Machine-learning estimates for known or invented materials (not simulated directly):

Y3TaO7(100) (C222_1)/Ba2ZrS4(001) (I4/mmm) interface by ML-r2SCAN+rVV10 (remark: this method failed a lab check) -> separation work 1.02 J/m²
NbN(100) contact to single-layer Bi2Te3 by ML-r2SCAN+rVV10 with HSE06 band edges (remark: this method failed a lab check) -> electron barrier height -0.89 eV